Neural-network predictions

formula & symmetry & method & result \\
\hline
orthorhombic Sr$_{2}$LaSi$_{2}$ & Immm, No. 71 & ML-DFT-r2SCAN & intensity reflection coefficient at 550 nm 46 % \\
orthorhombic FeAl$_{2}$Ge & Pmma, No. 51 & ML-DFT-r2SCAN & magnetization 0.00 T \\